Approximate values from a learned model for possibly hypothetical materials (not simulated directly)

a silver (001) coating on yttrium diboride (10−11) was studied in ML-r2SCAN+rVV10 (remark: this method failed a lab check), where its W_sep equals 2.09 J m-2.

Within ML-r2SCAN+rVV10, a cobalt (0001) coating on Pb-terminated lead titanate (100) (remark: this method failed a lab check) is found to have a W_sep of 1.02 J m-2.

Co(0001) on Zr-ended SrZrO3(101) (orthorhombic perovskite structure) was studied in ML-r2SCAN+rVV10 (remark: this method failed a lab check), where its W_sep equals 1.51 J m-2.

Within ML-r2SCAN+rVV10, a rhodium (001) coating on yttrium tantalate (−111) (remark: this method failed a lab check) is found to have a W_sep of 1.39 J m-2.

Within ML-r2SCAN+rVV10, Ni(001) on Ga2O3(11−20) (corundum structure) (remark: this method failed a lab check) is found to have a W_sep of 2.01 J m-2.

a rhodium (111) coating on rhenium trioxide (110) was studied in ML-r2SCAN+rVV10 (remark: this method failed a lab check), where its W_sep equals 1.00 J m-2.

Within ML-r2SCAN+rVV10, a strontium (111) coating on zinc aluminate (001) (remark: this method failed a lab check) is found to have a W_sep of 1.17 J m-2.

Within ML-r2SCAN+rVV10, CuZn(110) on TaN-ended Ta2N(10−11) (ε-Fe2N structure) (remark: this method failed a lab check) is found to have a W_sep of 2.37 J m-2.

a Pt3Sn (111) coating on tantalum hemicarbide (0001) was studied in ML-r2SCAN+rVV10 (remark: this method failed a lab check), where its W_sep equals 5.01 J m-2.

an iridium (111) coating on calcium tungstate (001) was studied in ML-r2SCAN+rVV10 (remark: this method failed a lab check), where its W_sep equals 0.69 J m-2.

Within ML-r2SCAN+rVV10, Rh(111) on Al-ended Ta2AlC(0001) (211 MAX structure) (remark: this method failed a lab check) is found to have a W_sep of 5.17 J m-2.

Ba(110) on SrMoO4(001) (scheelite structure) was studied in ML-r2SCAN+rVV10 (remark: this method failed a lab check), where its W_sep equals 1.01 J m-2.

a gold (111) coating on Zr-terminated zirconium tin carbide (0001) was studied in ML-r2SCAN+rVV10 (remark: this method failed a lab check), where its W_sep equals 4.19 J m-2.

Within ML-r2SCAN+rVV10, an iridium (001) coating on tungsten trioxide (010) (remark: this method failed a lab check) is found to have a W_sep of 0.82 J m-2.

Within ML-r2SCAN+rVV10, a barium (110) coating on barium oxide (001) (remark: this method failed a lab check) is found to have a W_sep of 0.51 J m-2.

an iridium (111) coating on lanthanum gallate (010) was studied in ML-r2SCAN+rVV10 (remark: this method failed a lab check), where its W_sep equals 2.09 J m-2.